Rough figures, taken from calculations and perturbed at random

crystal; space group; case; functional; remark; result
monoclinic HfO2; -; La_Hf-Y_Hf complex; approximate HSE06; the host may rearrange around La_Hf–Y_Hf(0); location of ε(0/-2) above the valence band edge 1.6 eV
α-quartz SiO2; -; nearest-neighbour configuration of F substituting for O and F at an interstitial site; approximate HSE06; -; 0/-2 charge-state transition energy above the VBM 7.48 eV
wurtzite GaN; -; complex of In replacing a Ga atom and the N vacancy; approximate HSE06; -; ε(+2/+1) above the valence band maximum 0.03 eV
corundum (Al2O3); -; C on O's site next to N on O's site; approximate HSE06; -; -2/-3 ionization level above the VBM 5.22 eV
monoclinic ZrO2; P21/c; nearest-neighbour configuration of the C_O substitutional defect and Si on the Zr sublattice; approximate HSE06; "the host may rearrange around C_O–Si_Zr(+6); C_O–Si_Zr(+6) may not be converged"; transition level for +6/+4 relative to the VBM 1.4 eV
cubic BN; -; Be on B's site next to Mg on B's site; approximate HSE06; -; 0/-1 ionization level above the VBM 0.65 eV
4H-SiC; -; Mg on Si's site next to Sc on Si's site; approximate HSE06; -; transition level for 0/-1 relative to the VBM 0.01 eV